Rough figures, taken from calculations and perturbed at random.

For a system consisting of Ga_Al–Hf_Al in alpha-aluminum(III) oxide, the approximate HSE06 binding energy (positive if they attract) (between neutral defects) is about 0.46 eV.
For B on Ga's site next to Li on Ga's site in wurtzite GaN (P63mc), the binding energy (positive if they attract) (B_Ga(0) + Li_Ga(0) → B_Ga–Li_Ga(0)) at the approximate HSE06 level of theory is 0.53 eV.
We consider interstitial tungsten diffusion in zinc-blende boron monoarsenide (net charge 0) (remark: In r2SCAN the search met a form with two or more host atoms on other elements' sites, 2.8 eV under the path's top), for which the approximate r²SCAN migration barrier (in all three dimensions) is 3.65 eV.
For B for Si in plane 2 (site 5, with 4 Si as neighbours) at a contact of amorphous Ti0.50Si0.50 on Si, wide sample 6, approximate r²SCAN (VASP, unrelaxed, cells: 2) gives the shift of the electron barrier as 0.1 eV.
The approximate r²SCAN+rVV10 with HSE06 band edges functional places the hole barrier from the lower sheet into the upper for an YOI/MoSe2 heterobilayer (remark: this method failed a lab check: barrier for holes) at about 0.8 eV.
Applied to In substituting for Si in plane 3 (site 2, 4 Si neighbors) at the a-Ti0.50Si0.50/Si interface, sample 1, approximate HSE06+SOC (Ansatz) gives the segregation energy from the bulk as -0.5 eV.
Q: What is the approximate HSE06 binding energy (positive if they attract) (F_O(0) + Y_Hf(-1) → F_O–Y_Hf(-1)) for F_O–Y_Hf in monoclinic hafnium(IV) oxide (No. 14)? A: about 0.46 eV.
In the approximate HSE06 description of Cl migration by the vacancy mechanism in Y2O3 (Ia-3, bixbyite, on O's site, paired with a vacancy of O, charge +1) (remark: At the highest saddle the closed shell isn't the lowest electronic state; If the spin changes on the way, to 2 unpaired electrons, the barrier in r2SCAN could be as low as 2.29 eV), the migration barrier (in all three dimensions) is about 2.35 eV.
For Fe_Ga–N_O in β-gallium sesquioxide (No. 12) (remark: Fe_Ga–N_O(+2) has rearranged away from the named sites; the host may rearrange around Fe_Ga–N_O(+2)), the binding energy (positive if they attract) (Fe_Ga(0) + N_O(+2) → Fe_Ga–N_O(+2)) expected from approximate HSE06 is about 0.0 eV.
Property: segregation energy from the bulk; system: the B_Si defect at film site 7 of Si/a-Ti0.50Si0.50 interface sample 8 (coordination environment: 6 Ti, 2 Si); approximate HSE06+SOC value: about -0.97 eV.
For Se_As at the Al0.25Ga0.75As/GaAs(001) interface (1.56×10¹⁴ per cm²), the segregation energy (from the interior of GaAs) expected from approximate r²SCAN is -0.08 eV.
Our approximate r²SCAN+rVV10 with HSE06 band edges estimate of the conduction offset (film less substrate) for monoclinic ZrO2 (11-1) covered by hexagonal CdSe (10-10) is about -1.5 eV.
Based on approximate r²SCAN, the energy relative to the main interface site (in place of Ga, in the first atomic layer of GaN) for the Be-for-Ga or Be-for-In substitution at the heterointerface of In0.25Ga0.75N on (0001)-oriented GaN (2.85×10¹⁴ per cm²) is estimated at 0.21 eV.
The energy relative to the main interface site (in place of Si, in the first atomic layer of Si) obtained with approximate r²SCAN for Ga replacing Ge or Si at the interface between Si0.5Ge0.5 and the Si(111) substrate (1.95×10¹⁴ per cm²) (remark: the alloy is an ordered stand-in) is 0.1 eV.
